Neither calculated nor measured, every value below is a machine-learned model's estimate of what the named method would find. Some random noise has been added.

For Ti(0001) bonded to WC-ended W2C(110) (ζ-Fe2N structure) with 8.8 Al atoms per square nanometre in between (remark: this method has passed no lab check, and failed one on pairs that react), the ML-predicted r2SCAN+rVV10 relaxed work of adhesion is 4.44 J/m2.
At the ML-predicted HSE06 level, the binding energy (drop in energy from two distant neutral defects to one neutral pair) for one Ba atom in place of a host Ga atom immediately neighbouring one C atom in place of a host As atom in GaAs (F-43m) is about 0.53 eV.
[ML-predicted HSE06] The trap binding energy (last interstitial only, all species neutral, positive if trapped) for the complex formed when the Mn_i defect joins a cluster of three N substituted next to a vacancy in germanium is about 2.0 eV.
In ML-predicted r2SCAN, the segregation energy (dopant energy at the best interface site minus that inside the semiconductor) associated with substitutional Ge on the Si site at the junction of Pt5Ga3 and Si(001) (remark: an idealized interface) is about 0.1 eV.
As for the P_Si substitutional defect at the YPd3/Si(001) interface (remark: an idealized interface), the segregation energy per dopant atom with ML-predicted r2SCAN comes out at -1.0 eV.
Property: pair binding energy (neutral charge states, negative if unbound); system: the H_i defect in the first coordination shell of Ti at a site normally held by Si in hafnon, HfSiO4; ML-predicted HSE06 value: 1.4 eV.
Entry for the Ta(110)/spinel-type MgAl2O4(001) stack with C impurities at 1.2e15 cm⁻² between the layers (remark: this method failed a lab check: a work of adhesion's change between two substrates): ML-predicted r2SCAN+rVV10 impurity-modified work of separation = 0.7 J/m2.
Result for a pair of adjacent defects in monolayer WS2 comprising an added Sc atom on top of the layer and an added Ru atom on top of the layer, ML-predicted HSE06 level, association energy (energy released on pairing, with all species neutral): 3.06 eV.
The ML-predicted HSE06 value of the binding energy (energy released when two neutral defects form a neutral pair) for Bi on the Zn sublattice immediately neighbouring an extra Sc atom between lattice sites in ZnSe is 1.2 eV.
If you need the interface segregation energy for a single B interstitial located at the Si(001)/amorphous HfTiO4 boundary (remark: an idealized interface; a learned potential made the glass), ML-predicted r2SCAN gives -1.8 eV.
For a substitutional Ba atom in the first coordination shell of an extra C atom between lattice sites in germanium, the pair binding energy (neutral charge states, negative if unbound) at the ML-predicted HSE06 level of theory is about 1.7 eV.
For the nearest-neighbour pair of the Co-on-Ga substitution and one Ta atom in an interstitial position in zinc-blende GaAs (remark: all defects neutral), the pair binding energy at the ML-predicted HSE06 level of theory is about 2.2 eV.
With exchange and correlation described by ML-predicted r2SCAN, the segregation energy (minimum dopant energy over interface sites minus its energy within the semiconductor) for one vanadium atom in an interstitial position placed at the Zn-on-SiGe(110) interface (remark: an idealized interface) is -2.3 eV.
The value we adopt for the ML-predicted r2SCAN segregation energy (final minus initial energy as the dopant leaves the semiconductor interior for the best interface site) of interstitial Au at the buried interface of ZrNi3-covered Si(001) (remark: an idealized interface) is -1.9 eV.
The defect-pair binding energy obtained with ML-predicted HSE06 for a pair of adjacent defects in Ga2O3 comprising the S-on-O substitution and an extra Au atom between lattice sites (remark: all defects neutral) is -0.6 eV.
The predicted segregation energy (negative when the best interface site is more stable than a site inside the semiconductor) for the TaGe2 (CrSi2 type)/Ge(110) interface with N occupying one Ge site (remark: an idealized interface), using ML-predicted r2SCAN, is -2.58 eV.
